# Values estimated by a neural network for materials that may not exist (not simulated directly)

We ran ML-r2SCAN meta-GGA on Y7Al2Ga3O18 in No. 15 and found that its cohesive energy per atom is 6.5 eV/atom.

We ran ML-r2SCAN meta-GGA on LiLa8AlZn6O21 in Pmm2 and found that its cohesive energy per atom is 5.7 eV/atom.